Estimated by a model fitted to DFT

zinc-blende SiC, Zn atom occupying a C site paired with interstitial H | ML-predicted HSE06 | stabilization energy of the pair in Zn_C(0) + H_i(+1) → Zn_C–H_i(+1): 1.38 eV
diamond cubic Si (Fd-3m), N_Si-Fe_i complex | ML-HSE06 | binding energy (attraction positive) for N_Si(0) + Fe_i(+1) → N_Si–Fe_i(+1): 1.02 eV
sapphire (Al2O3), P_O-V_Al complex | surrogate HSE06 (remark: shallow levels aren't counted) | transition level below conduction band (+5/+4): 7.46 eV
zinc-blende InP, Au(i) in charge state -1 | ML-predicted r2SCAN | rate-limiting migration barrier: 0.74 eV
zinc-blende GaAs, Al in place of one Ga atom paired with Cu replacing a Ga atom | ML-predicted HSE06 | binding energy of the complex formed via Al_Ga(0) + Cu_Ga(-2) → Al_Ga–Cu_Ga(-2): 0 eV
GaSb, Hf_Ga + V_Ga complex, q = -2, zinc-blende | ML-HSE06 | rate-limiting migration barrier: 1.98 eV
α-quartz SiO2, nearest-neighbour configuration of N substituting for O and one Al atom in place of a host Si atom | surrogate HSE06 (remark: shallow levels aren't counted) | transition level below conduction band (+3/+2): 7.25 eV
zinc-blende ZnSe, I substituting Se and migrating via a Se vacancy in the +2 charge state | surrogate r2SCAN | migration barrier: 2.03 eV
wurtzite GaN (P63mc), nearest-neighbor pair of a Li atom at an interstitial site and a missing N atom | ML-estimated HSE06 (remark: shallow levels aren't counted) | +1/0 charge-state transition energy above the VBM: 2.41 eV
wurtzite zinc monoxide (P6_3mc, no. 186), complex of vanadium at an interstitial site and fluorine incorporated on the oxygen sublattice | estimated HSE06 (remark: shallow levels aren't counted) | (2+/0) charge transition level above the VBM: 2.43 eV
rutile SnO2 (P42/mnm), Ba on Sn's site next to Ta on Sn's site | estimated HSE06 | binding energy of the neutral pair: 2.77 eV
hafnon, HfSiO4, Y in place of one Si atom paired with a V_O vacancy | surrogate HSE06 | fixed-charge binding energy for Y_Si(-1) + v_O(+2) → Y_Si–v_O(+1): 2.87 eV
CdTe, Zr interstitial carrying total charge +4, zinc-blende | ML-estimated HSE06 | long-range migration barrier: 1.46 eV
m-ZrO2, 1NN complex of a single O interstitial with the Ga-on-Zr substitution | ML-predicted HSE06 (remark: shallow levels aren't counted) | location of ε(+2/+1) above the valence band edge: 0.54 eV
zinc-blende ZnS, Mo on Zn's site next to a vacancy of Zn | ML-predicted HSE06 (remark: shallow levels aren't counted) | transition level above valence band (0/-1): 1.88 eV
zinc-blende GaP, one Sc atom in place of a host Ga atom and Al occupying one Ga site on neighbouring sites | surrogate HSE06 | binding energy of the neutral pair: 0.01 eV
cubic Y2O3 (Ia-3), nearest-neighbor pair of substitutional Lu on the Y sublattice and a F_O substitution | ML-predicted HSE06 (remark: shallow levels aren't counted) | transition level above valence band (+1/0): 5.05 eV
beta-Si3N4 (P63/m), one P atom in place of a host Si atom paired with a single S atom replacing N at nearest-neighbour distance | ML-predicted HSE06 (remark: shallow levels aren't counted) | (-2/-4) level measured from the valence band maximum: 5.49 eV
SiGe, ordered as zinc blende (the real alloy is random), nearest-neighbor pair of a Sn atom occupying a Ge site and Ag in place of one Si atom | ML-estimated HSE06 | complex binding energy for total charge -2: 0.1 eV
sphalerite ZnTe, Li_Zn-Mo_Zn pair | estimated HSE06 | pair binding energy for a Fermi level at the valence band's top: 0.37 eV
2H-WSe2, nearest-neighbour configuration of the Ni_W substitutional defect and the Cu-on-W substitution | ML-HSE06 | binding energy evaluated at mid-gap: 0.3 eV
diamond-cubic Ge (Fd-3m), Mg on Ge's site next to interstitial Na | ML-estimated HSE06 | complex binding energy with E_F at the conduction band's bottom: 0.72 eV
monoclinic HfO2, B_Hf-B_Hf complex | estimated HSE06 (remark: shallow levels aren't counted) | 0/-2 level relative to the VBM: 1.57 eV
wurtzite AlN (P63mc), Mn_Al-N_i pair | estimated HSE06 (remark: shallow levels aren't counted) | ε(0/-1) measured down from the conduction band edge: 2.83 eV
α-CaF2, F_i defect directly beside a single I atom replacing F | ML-predicted HSE06 | binding energy (positive if they attract) (Fermi level at mid-gap): 0.71 eV
periclase (MgO), nearest-neighbour pair of one Cl atom in an interstitial position and the Cd-on-Mg substitution | ML-predicted HSE06 | association energy for Cd_Mg(+1) + Cl_i(+1) → Cd_Mg–Cl_i(+2): -0.18 eV
BeO, interstitial Ti atom, q = +1, wurtzite | ML-r2SCAN | migration barrier: 1.42 eV
sinoite (Si2N2O), Nb on Si's site next to interstitial H | estimated HSE06 | binding energy of the pair in charge state -1: 0.96 eV
TiN (Fm-3m), Re(N) diffusing via V(N), rock-salt | ML-predicted r2SCAN | rate-limiting migration barrier: 3.75 eV
cubic BN, N at an interstitial site with the Ga-on-B substitution as its nearest neighbour | ML-estimated HSE06 | neutral-state association energy: 0.11 eV
C (Fd-3m), Ag occupying one C site immediately neighbouring the Sn-on-C substitution | surrogate HSE06 | neutral-state association energy: 3.14 eV
bixbyite Sc2O3, La at a Sc site beside Al on the Sc site | ML-estimated HSE06 | binding energy (attraction positive) for Al_Sc(-1) + La_Sc(0) → Al_Sc–La_Sc(-1): 0.32 eV